Values estimated by a neural network (not calculations)

CaMg8Al4(001) slab in I4/mmm; ML-RPBE; H adsorption energy (RPBE): -0.16 eV
hexagonal Hf(0001)/tetragonal Ba2OTe(001) interface, coincidence cell 2; ML-r2SCAN+rVV10 (remark: this method failed a lab check); W_sep: 0.87 J/m^2
Dy–BAs(001) interface; ML-r2SCAN meta-GGA; interface energy per unit area: -1.89 J/m^2
NaLiBi2Se4(10-14) slab in R3m; ML-r2SCAN+rVV10; ionization potential: 5.00 eV